These calculated values have been blurred a little, so none is exact.

Next is I41/amd Sn(100) on R-3m Bi2GeTe4(0001) (remark: this method failed a lab check: a barrier's change between two metals on one substrate), where approximate r2SCAN+rVV10 with HSE06 band edges puts the Schottky barrier Φ$_p$ at about 0.73 eV.
Estimated ε(6+/4+) − E$_v$ for substitutional La on the Al site neighboring substitutional C on the O site in α-Al$_2$O$_3$ (No. 167) (remark: C_O–La_Al(+6) may not be converged; C_O–La_Al(+4) may not be converged; the host may rearrange around C_O–La_Al(+4); the host may rearrange around C_O–La_Al(+6)) (approximate HSE): about 1.89 eV.
The table lists the approximate HSE pairing energy (energy cost of separating the pair) for neutral defects for a N vacancy defect neighboring substitutional O on the N site in zinc-blende BN (remark: O_N–v_N can rearrange into a lower defect; v_N can rearrange into a lower defect) as about 3.3 eV.
The Schottky barrier Φ$_n$ obtained with approximate r2SCAN+rVV10 with HSE06 band edges for a Fm$\bar{3}$m Al(111)/Pnma SrCaGe(001) Schottky contact (remark: this method failed a lab check: a barrier's change between two metals on one substrate) is 0.05 eV.
Applied to Zr migration by the interstitial mechanism in SrTiO3 (I4/mcm, tetragonal, charge +4), approximate r²SCAN gives the 3D migration barrier as 2.53 eV.
For the VBO (HfS$_3$ − BaTiO$_3$) for the P2$_1$/m HfS$_3$(001)/P4mm BaTiO$_3$(110) heterointerface, the approximate r2SCAN+rVV10 with HSE06 band edges value is 0.17 eV.
For the ε(-/2-) − E$_v$ of substitutional Zn on the In site neighboring substitutional N on the O site in cubic In$_2$O$_3$ (remark: at or just beyond a band edge in HSE06), approximate PBE0 yields about 2.6 eV.
Approximate r2SCAN (VASP, relaxed) ΔSBH for electrons for substitutional S on Si site 5 (6 Ti and 2 Si neighbours) in plane 1 of the a-Ti$_{0.50}$Si$_{0.50}$/Si contact (wide sample 8): 0.00 eV.
Entry for an interstitial O atom neighboring substitutional Sc on the Si site in 4H-SiC (No. 186): approximate HSE E$_c$ − ε(-/3-) = about 0.1 eV.
